Properties predicted by machine learning for possibly hypothetical materials (not calculations).

Calculations on Mn$_{7}$Nb$_{4}$B$_{3}$As$_{8}$Ru$_{2}$ (space group Fmmm, orthorhombic) with ML-r2SCAN yield a magnetisation of 0.01 T. Calculations on (NH$_{4}$)$_{2}$VF$_{5}$ (space group Pnma, orthorhombic) with ML-r²SCAN+U+rVV10 yield a distance to the next conduction band of its spin of 0.0 eV. With ML-r2SCAN, we obtain for LaIn6Cu2Ni2Rh (space group P4/mmm) a longitudinal sound speed of 4.2 km/s. With ML-r2SCAN, we obtain for SrAu$_{6}$In$_{4}$ (space group P-6, hexagonal) a least unscreened plasma energy over polarisations of 4.7 eV.